Estimates for ideal, clean interfaces

crystal  functional  separation work [J m-2]
CuAl(10-1) [C2/m]/SrHg(100) [Pm-3m] interface  ML-predicted r2SCAN+rVV10  2.09